Estimates, from a fitted model

Table. ML-estimated linear thermal expansion coefficient [10⁻⁶/K].
La2.4Mo0.6Ni2O6.95 10.8